# Surrogate-model predictions for possibly hypothetical materials

Calculations on sodium bismuth disulfide (No. 14) with ML-r2SCAN+rVV10 yield a mass per unit volume of 5.04 g/cm^3. Calculations on C31H34Co3O6V3 (No. 1) with ML-r2SCAN + SOC yield a spin splitting of the valence band of 2.06 meV.